Properties predicted by machine learning for real and hypothetical materials (not simulated directly):

formula  theory  minimum interfacial distance [angstrom]
film of P6₃/mmc Ru(0001) on F4̄3m GaSb(110)  ML-r²SCAN+rVV10  2.48
film of Im3̄m Ta(111) on Pm3̄m LaAlO₃(110)  ML-r²SCAN+rVV10  1.99
film of F4̄3m CdS(100) on C2/m Pt₃Si(101̄)  ML-r²SCAN+rVV10  2.26
film of I4̄2m Cu₂CdSiTe₄(001) on Pm3̄m CsPbF₃(100)  ML-r²SCAN+rVV10  2.03